Machine-learning estimates, not calculations

We ran ML-estimated HSE06 on a pair made of an O vacancy and an interstitial Fe atom (V_O–Fe_i) in monoclinic ZrO2 and found that its association energy for V_O^2+ + Fe_i^3+ ⇌ (V_O-Fe_i)^5+ (> 0 is attractive) is -0.81 eV.

We ran estimated HSE06 on a pair made of a substitutional Ga impurity and an interstitial Mn atom (Ga_C–Mn_i) in cubic diamond (C) and found that its association energy for neutral defects (> 0 is attractive) is 5.11 eV.